# Learned estimates of DFT results for real and hypothetical materials

With ML-HSE, we obtain for Sr4O3Cl2 (C2/m) an estimated band gap of 4.7 eV. Calculations on NaSbTeS (R3m) with ML-GW (G₀W₀@r²SCAN) yield an estimated band gap of 1.5 eV. Calculations on Na2MgSi5O12 (P2/c) with ML-HSE yield an estimated band gap of 7.0 eV. With ML-HSE, we obtain for orthorhombic CdGeSbP (I2<sub>1</sub>2<sub>1</sub>2<sub>1</sub>) an estimated band gap of 0.6 eV.